Predictions of a model fitted to DFT for materials that may not exist (not first-principles results):

Antimony-site platinum in orthorhombic Sr₂MgBiSb in Cmc2₁ was studied in ML-DFT-HSE06 (remark: further charges may be stable), where its (0/-1) charge transition level above the VBM equals 0.6 eV. Within ML-r²SCAN with hybrid band edges, amorphous Al0.8P0.2O1.7 on Ge (remark: a learned potential made the glass; this method failed a lab check) is found to have an electron barrier height of 3.5 eV. amorphous (TiO₂)₀.₄₆₆(ZrO₂)₀.₃₀₇(WO₃)₀.₁₆₉(Ta₂O₅)₀.₀₅₈ was studied in ML-r²SCAN with HSE06's shift (remark: a learned potential made the glass; this method failed a lab check), where its predicted E_Tauc equals 4.1 eV. Within ML-DFT-r2SCAN, tetragonal PrIr₂Sb₂ in P4/nmm is found to have a bare plasma frequency ω_pl of 3.8 eV. AcRh3O6 in Pnma was studied in ML-DFT-r2SCAN, where its isotopically pure average lattice thermal conductivity at room temperature (r2SCAN, BTE) equals 12 W/(m K). cubic Na₃Fe₃Te₂O₁₂ in Ia3̄d was studied in ML-r²SCAN+rVV10, where its m_e* equals 1.1 m0. Within ML-r²SCAN+rVV10 with HSE06 band edges, TeO₂(101)/Al₂TiO₅(010) is found to have a valence band lineup (TeO₂ measured from Al₂TiO₅) of 1.0 eV. rhombohedral Sc₂AsSe in R3̄m was studied in ML-DFT-PBEsol, where its resistivity ρ at 300 K equals 18 micro-ohm cm. Within ML-r²SCAN+rVV10, rhombohedral La₂PtP(0001) surface in R3̄m is found to have a work function Φ of 3.6 eV. A neutral O vacancy in PdHf2O6 in P21/c (O-rich) was studied in ML-DFT-r2SCAN, where its defect formation enthalpy ΔH_f equals 2.6 eV. Within ML-HSE06 with spin–orbit coupling, In0.75Ga0.25As/In0.5Al0.5As on In0.25Al0.75As(001) (remark: this method failed a lab check) is found to have a valence band lineup (In₀.₇₅Ga₀.₂₅As measured from In₀.₅Al₀.₅As) of 0.4 eV. rhombohedral RbKI₂ in R3̄m was studied in ML-r²SCAN+rVV10, where its effective mass of a hole (m*_h) equals 2.4 m0. Within ML-r²SCAN with HSE06 band edges, platinum-site chromium in tetragonal BaPt₂S₃ in P4₁2₁2 (remark: further charges may be stable) is found to have a (+1/0) charge transition level above the VBM of 0.5 eV. bilayer NiI2 was studied in ML-r²SCAN+rVV10 (remark: this method failed a lab check), where its work of adhesion equals 0.23 J m⁻². triclinic CsSbSeS(1̄31) surface in P1̄ was studied in ML-r²SCAN+rVV10, where its ionization energy equals 4.5 eV. Within ML-r²SCAN+rVV10 with HSE06 band edges, ZnV₂O₆(001)/SrBiO₃(010) is found to have a valence band lineup (ZnV₂O₆ measured from SrBiO₃) of -1.7 eV. Within ML-r²SCAN with HSE06 band edges, the BaGe/ZnO(0001̄) interface (remark: this method failed a lab check) is found to have an electron barrier height of 0.1 eV. Within ML-DFT-r2SCAN, amorphous SiO2/HfO2 with an oxide layer of 75% Mo and 25% Ac (remark: a learned potential made the glass; this method failed a lab check; the HfO2 is largely crystalline) is found to have a ΔV_th of -0.39 V. orthorhombic Cd₂HfO₄(210) surface in Pnma was studied in ML-DFT-r2SCAN, where its γ_surf equals 0.9 J m⁻². Within ML-DFT-HSE06, oxygen-site chlorine in monoclinic KNO in P2₁/c (remark: further charges may be stable) is found to have a (0/-1) charge transition level above the VBM of 2.8 eV. Within ML-r²SCAN and r²SCAN+rVV10, triclinic CuCoGeS₄ in P1̄ is found to have a static dielectric constant of 13. Within ML-DFT-r2SCAN, orthorhombic Y₁₆Mn₃Ga₂₁Pt₈ in Fmmm is found to have a bare plasma frequency ω_pl of 2.0 eV. Within ML-RPBE, hexagonal Lu₂AlC(0001) surface in P6₃/mmc is found to have a ΔE_ads(CO) at the RPBE level of -2.2 eV. Within ML-r²SCAN with HSE06's shift, amorphous In57Hf24Ga15W4 oxide (remark: a learned potential made the glass; this method failed a lab check) is found to have a predicted E_Tauc of 3.2 eV. A dilute Ni solute in Pd was studied in ML-DFT-r2SCAN, where its ΔH_sol (elemental solute reference) equals 0.0 eV. Within ML-r²SCAN on a learned potential's paths, migration of the sulfur vacancy in trigonal Sc₃MnS₂ in P3̄m1 (path: the easiest) is found to have a migration energy barrier of 2.4 eV. amorphous Ba38Si27B21Fe14 oxynitride with 34% N was studied in ML-r²SCAN with HSE06's shift (remark: a learned potential made the glass; this method failed a lab check), where its predicted E_Tauc equals 3.7 eV. Within ML-DFT-HSE06, orthorhombic Sc₃Hf₃NbP₈ in I2₁2₁2₁ is found to have a predicted E_g of 0.0 eV. Within ML-DFT-r2SCAN, trigonal BaSrPd₂Ga₂(011̄4) surface in P3̄m1 is found to have a work function Φ of 2.9 eV. the MoIr₃/InGaAs₂(001) interface was studied in ML-DFT-r2SCAN, where its interface energy per unit area equals 1.3 J m⁻². Within ML-r²SCAN+rVV10, triclinic CaSb₂H₄F₁₆ in P1̄ is found to have an effective mass of a hole (m*_h) of 26 m0. Within ML-r²SCAN+rVV10, amorphous (HfO₂)₀.₉₃(P₂O₅)₀.₀₇ (remark: a learned potential made the glass) is found to have a Young's modulus of elasticity of 130 GPa.